Surrogate-model predictions

estimated r2SCAN+rVV10 predicts that the hexagonal Hf₅Ge₃(10-10)/orthorhombic Rb₂PtS₂(001) interface (remark: this method failed a lab check: work of separation) has an ideal work of separation of 0.45 J m-2.